compound; space group; functional; remark; result
KBa2TcO6; No. 14; ML-DFT (r2SCAN); -; mean electron mass 1.49 electron masses
pentlandite-type Co8FeS8; -; ML-PBEsol + spin-orbit coupling; -; resistivity at 300 K 29.2 μΩ cm
amorphous germanium-antimony-selenium (25 at.% Ge, 33 at.% Sb and 42 at.% Se); -; ML-r²SCAN+rVV10; a learned potential made the glass; Young's modulus 27.1 GPa
Na2Mg3B2Sb2O12; No. 2; ML-DFT (r2SCAN); -; electronic permittivity 2.99
CoH16C20N6O10; No. 62; ML-r²SCAN+rVV10; -; mean electron mass 7.6 electron masses
CoAlB2O6; C2/c; ML-r²SCAN+U; -; mean electron mass 6.3 electron masses
amorphous Pb56Si26La12W6 oxide; -; ML-r²SCAN+rVV10; a learned potential made the glass; Young's modulus 39.2 GPa
W(110)–KCl(110) (rock salt structure) interface; -; ML-r²SCAN+rVV10; this method failed a lab check; work of separation 0.54 J/m²